According to ML-HSE06, rhombohedral Sr₂Y₃Ge₁₀Ru₂Rh₃ [R3̄m] has a predicted band gap of 0.0 eV.
According to ML-HSE06, monoclinic K₃RbSb₂O₅ [Cm] has a predicted band gap of 4.0 eV.
At the ML-HSE06 level, cubic RaSr₁₆Si₇Ni₇GeO₄₈ [Fm3̄m] shows a predicted band gap of 0.8 eV.
According to ML-HSE06, Mn14Ni7B9Se6S12 [P3m1] has a predicted band gap of 0.2 eV.
According to ML-HSE06, tetragonal Sr(OH)Br·2H₂O [P4/nmm] has a predicted band gap of 6.3 eV.
At the ML-HSE06 level, CuNb2Se4O2 [C2/m] shows a predicted band gap of 0.0 eV.
At the ML-HSE06 level, hexagonal LaHAt₂ [P6₃/mmc] shows a predicted band gap of 3.5 eV.
At the ML-HSE06 level, CeCr(PO4)2 [P-3] shows a predicted band gap of 4.4 eV.
At the ML-DD-r2SCANH with spin-orbit coupling level, monoclinic W₃Be₄TeO₁₆ [P2] shows a predicted band gap of 4.9 eV.
According to ML-HSE06, Hf6SiSnC7 [C2/m] has a predicted band gap of 0.0 eV.
According to ML-HSE06, tetragonal In₆Ge₂Bi₃As [P4̄m2] has a predicted band gap of 0.0 eV.
According to ML-HSE06, monoclinic C₆H₂N₆O₂ [P2₁/c] has a predicted band gap of 3.6 eV.
At the ML-HSE06 with spin-orbit coupling level, CsSb2S4 [P-1] shows a predicted band gap of 1.9 eV.
At the ML-HSE06 level, orthorhombic CuHo₂S [Cmcm] (remark: 4f levels left out) shows a predicted band gap of 0.0 eV.
According to ML-HSE06, C10H13NO5Rh [Cc] has a predicted band gap of 3.2 eV.
At the ML-G0W0 with spin-orbit coupling level, monoclinic AgCd₃PdP₃O₁₂ [C2/c] shows a predicted band gap of 3.5 eV.
At the ML-HSE06 level, trigonal Ga₄C₂SeS [P3m1] shows a predicted band gap of 2.0 eV.
At the ML-HSE06 level, HgSc(PO4)(SO4) [I-4m2] shows a predicted band gap of 4.1 eV.
According to ML-HSE06, triclinic IrSrMg₂O₆ [P1] has a predicted band gap of 1.8 eV.
According to ML-HSEsol, orthorhombic CrInTeO₆ [Imm2] has a predicted band gap of 2.8 eV.
At the ML-DD-RSH-CAM with spin-orbit coupling level, monoclinic W₄Al₂O₁₁ [P2₁/c] shows a predicted band gap of 1.9 eV.
According to ML-HSE06, orthorhombic Fe₁₈Zn₅O₃₂ [Cmm2] has a predicted band gap of 2.8 eV.
At the ML-HSE06 level, In2TeS [R3m] shows a predicted band gap of 0.9 eV.
At the ML-HSE06 level, cubic Sn₅₃Pt [F4̄3m] shows a predicted band gap of 0.1 eV.
According to ML-HSE06, triclinic Be₂₈Rb₈SbP₂₁ [P1̄] has a predicted band gap of 1.0 eV.
At the ML-HSE06 level, monoclinic Hg₆Cd₃BSe₃S₇ [P2₁/c] shows a predicted band gap of 0.4 eV.
At the ML-HSE06 level, rhombohedral Ra₂V₃BF₂₂ [R3] shows a predicted band gap of 5.1 eV.
At the ML-HSE06 level, trigonal CrPbIO₆ [P312] shows a predicted band gap of 3.2 eV.
At the ML-HSE06 with spin-orbit coupling level, Ga3Al5As8 [P-4] shows a predicted band gap of 1.9 eV.
At the ML-HSE06 level, monoclinic AlLaBaS₄ [P2₁/m] shows a predicted band gap of 2.7 eV.
According to ML-evGW0, NaGa5S8 [P-4] has a predicted band gap of 3.9 eV.
At the ML-HSE06 level, orthorhombic La₂SbBr₂F [Ibam] shows a predicted band gap of 1.0 eV.